Output of a DFT surrogate for real and hypothetical materials (not first-principles results)

Formula	Symmetry	Theory	Minimum plasma energy ħω_p [eV]
monoclinic GdFe11Si (gadolinium iron silicide)	C2/m	ML-r2SCAN	3.06
rhombohedral Nd2PO	R-3m	ML-r²SCAN+rVV10	4.18
tetragonal Ba2Al4Ge3Sb	P-4m2	ML-r2SCAN	1.13
trigonal Ir2Si3 (iridium silicide)	P-3m1	ML-r2SCAN	4.24
orthorhombic Y2AgCu2 intermetallic	Immm	ML-r2SCAN	3.33
tetragonal Zn3Ir intermetallic	P4/mmm	ML-r2SCAN	6.17
monoclinic CaAu2SiSc	P21/m	ML-r²SCAN+rVV10	2.35
trigonal Zr3Sc6Ti3Te8As18	P-3m1	ML-r2SCAN	0.69
tetragonal Hf12Mg3ZnAg6N2	P4/mmm	ML-r2SCAN	1.66
orthorhombic BaInZr3 intermetallic	Cmcm	ML-r2SCAN	1.56
orthorhombic Mg2AgGa3 intermetallic	Fmmm	ML-r2SCAN	5.87
tetragonal RhSc6Au intermetallic	P4/mmm	ML-r2SCAN	1.89
tetragonal ZrYPd4Ga2 intermetallic	P4/mmm	ML-r2SCAN	4.47
tetragonal Ra10SnPbI8 (radium tin lead iodide)	I4/m	ML-r²SCAN+rVV10	2.14
tetragonal Ti2Zn5Cd6Sb3 (titanium zinc cadmium antimonide)	I-4m2	ML-r2SCAN	1.90
monoclinic Sr4Tl3Ge2Mo4C7	C2/m	ML-r2SCAN	0.92
rhombohedral Ba2Sr2Sn3 intermetallic	R-3m	ML-r2SCAN	0.65
orthorhombic Sr3La4Eu2Bi6 intermetallic	Immm	ML-r²SCAN+rVV10	0.58
monoclinic Li13TiIn9Fe intermetallic	Pm	ML-r2SCAN	1.95
monoclinic Sr2Ca3Pd4 intermetallic	P21/c	ML-r2SCAN	2.27
tetragonal CaNb6Ga intermetallic	P4/nmm	ML-r2SCAN	2.56
orthorhombic SnMoV2O8 (tin molybdenum vanadium oxide)	Cmmm	ML-r²SCAN+U	0.60
orthorhombic Y2NiLa4C4 (yttrium nickel lanthanum carbide)	Fmmm	ML-r2SCAN	1.24
tetragonal Mg2Cu5GaB2 (magnesium copper gallium boride)	P4/mbm	ML-r2SCAN	4.89